Estimated by a model fitted to DFT

When a Ta2GaC(0001) (P63/mmc)/YB4(100) (P4/mbm) junction is calculated with ML-estimated r²SCAN+rVV10, the ideal work of separation is 3.05 J m-2. When an As2O5(100) (P212121)/AuBr(001) (P42/ncm) junction is calculated with ML-estimated r²SCAN+rVV10, the ideal work of separation is 0.34 J m-2. We ran ML-estimated r²SCAN+rVV10 on Pm-3m SrTl(110) on P63/mmc La(0001) and found that its ideal work of separation is 1.47 J m-2. When a Bi2S3(100) (Pnma)/Na3OCl(110) (Pm-3m) junction is calculated with ML-estimated r²SCAN+rVV10, the ideal work of separation is 0.73 J m-2. When I-43d Cu15Si4(100) on I4/m Nb4N5(001) is calculated with ML-estimated r²SCAN+rVV10, the ideal work of separation is 1.98 J m-2. We ran ML-estimated r²SCAN+rVV10 on Fm-3m Cu(100) on Cmcm Hf3AlN(010) and found that its ideal work of separation is 4 J m-2. We ran ML-estimated r²SCAN+rVV10 on Pnma Pt3Ge2(100) on Pnma YF3(101) (remark: this method failed a lab check: work of separation) and found that its ideal work of separation is 0.47 J m-2. When an Er(10-10) (P63/mmc)/YSi2(001) (I41/amd) junction is calculated with ML-estimated r²SCAN+rVV10, the ideal work of separation is 2.92 J m-2. When a SrPd2(100) (Fd-3m)/LiTl(100) (Pm-3m) junction is calculated with ML-estimated r²SCAN+rVV10, the ideal work of separation is 1.77 J m-2. When an AlTi4N3(0001) (P63/mmc)/SiO2(110) (I-42d) junction is calculated with ML-estimated r²SCAN+rVV10 (remark: this method failed a lab check: work of separation), the ideal work of separation is 2.88 J m-2. When a MnAs(10-10) (P63/mmc)/TiO2(112) (I41/amd) junction is calculated with ML-estimated r²SCAN+rVV10 (remark: this method failed a lab check: work of separation), the ideal work of separation is 0.76 J m-2. We ran ML-estimated r²SCAN+rVV10 on the MoSi-ended Mo3Si(001) (A15 type)–Pb(001) interface (remark: this method has passed no lab check, and failed one on pairs that react) and found that its ideal work of separation is 1.74 J m-2. When Pm-3m NdB6(111) on Fd-3m MgAl2O4(111) is calculated with ML-estimated r²SCAN+rVV10 (remark: this method failed a lab check: work of separation), the ideal work of separation is 2.16 J m-2. We ran ML-estimated r²SCAN+rVV10 on a KMgH3(100) (Pm-3m)/ZnGa2Se4(100) (I-4) junction and found that its ideal work of separation is 0.22 J m-2. When an Al(111) (Fm-3m)/TiTc(110) (Pm-3m) junction is calculated with ML-estimated r²SCAN+rVV10, the ideal work of separation is 4.26 J m-2. When P42/ncm AuI(001) on I4/mmm KrF2(112) is calculated with ML-estimated r²SCAN+rVV10, the ideal work of separation is 0.19 J m-2.